These calculated values have been blurred a little, so none is exact

crystal & space group & system & functional & remark & +5/+4 charge-state transition energy above the VBM [eV] \\
\hline
HfO2 & Pca21 & Sr atom occupying a Hf site beside C replacing an O atom & approximate HSE06 & C_O–Sr_Hf(+5) has rearranged away from the named sites; C_O–Sr_Hf(+5) may not be converged; C_O–Sr_Hf(+4) has rearranged away from the named sites; C_O–Sr_Hf(+4) may not be converged & 0.1 \\